Estimates, from a fitted model

# ML-estimated lattice thermal conductivity κ_L [W/(m K)]; ML-estimated atomic volume [Å³/atom]
Sr0.94Fe2.4Os1.6Sb12.08: 1.53 23.3
cubic Nd6Zn23P (Fm-3m): 2.19 18.37
Ca3ErZn6As7: 2.25 21.4